Machine-learning estimates, not calculations

3C-SiC, Co interstitial, q = +3 by ML-estimated HSE06 -> migration barrier 3.57 eV
YOF, +1 state of Pt atom at an interstitial site, rhombohedral by ML-predicted HSE06 -> kinetic barrier to long-range diffusion 1.63 eV